Estimated by a model fitted to DFT

* Cmcm HfSi2(010) on I4/mcm Ta2B(101): ML-estimated r2SCAN+rVV10 work of separation W_sep 4.8 J m-2
* Pm-3m NdHg (111) on an I4/mmm MoSi2 (110) substrate: ML-estimated r2SCAN+rVV10 work of separation W_sep 2.4 J m-2
* I-4 Ti3Ge (110) on a Pca21 HfO2 (110) substrate: ML-estimated r2SCAN+rVV10 (remark: this method failed a lab check: work of separation) work of separation W_sep 2.3 J m-2
* I41/amd Mo2N (001) on a P4/mbm Mo3B2 (100) substrate: ML-estimated r2SCAN+rVV10 work of separation W_sep 5.2 J m-2
* Fm-3m CdO (100) on a Pm-3m TlCl (100) substrate: ML-estimated r2SCAN+rVV10 work of separation W_sep 0.3 J m-2
* Tl (0001) on a Ta-terminated Ta2N (10−11) (ε-Fe2N structure) substrate: ML-estimated r2SCAN+rVV10 (remark: this method has passed no lab check, and failed one on pairs that react) work of separation W_sep 2.4 J m-2
* P6/mmm TiB2 (10-12) on a P4/mcc NbTe4 (100) substrate: ML-estimated r2SCAN+rVV10 work of separation W_sep 1.9 J m-2
* P-6m2 MoP (10-11) on a Fd-3m LiGa (111) substrate: ML-estimated r2SCAN+rVV10 work of separation W_sep 2 J m-2
* Pm-3m Fe4N (100) on a Fm-3m RbF (100) substrate: ML-estimated r2SCAN+rVV10 (remark: this method failed a lab check: work of separation) work of separation W_sep 0.8 J m-2
* Hf (0001) on a Mo2B (101) (CuAl2 structure) substrate: ML-estimated r2SCAN+rVV10 (remark: this method has passed no lab check, and failed one on pairs that react) work of separation W_sep 4.9 J m-2
* P-3m1 MgBe2N2 (0001) on a Fd-3m C (111) substrate: ML-estimated r2SCAN+rVV10 work of separation W_sep 2.8 J m-2
* I-42d MgSiAs2 (001) on a F-43m ZnTe (100) substrate: ML-estimated r2SCAN+rVV10 work of separation W_sep 1.3 J m-2